# Approximate values from a learned model for possibly hypothetical materials (not simulated directly)

Q: What does ML-DFT-r2SCAN give for Mn8As (I4/mmm)?
A: The σ_abs/V for a small spherical nanoparticle in water at λ = 700–1350 nm is 5.59 μm²/μm³.

Task: estimate the ML-DFT-r2SCAN result for PtSn6In (Amm2).
Answer: width of the hyperbolic frequency range 0.000 eV

Q: What does ML-r2SCAN+rVV10 give for TaNOF6 (R3)?
A: The net spin moment is 0.000 Bohr magnetons per atom.

Q: What does ML-r2SCAN+rVV10 give for La2GaSb4 (P-4m2)?
A: The density of states at the Fermi energy is 0.258 per eV per atom.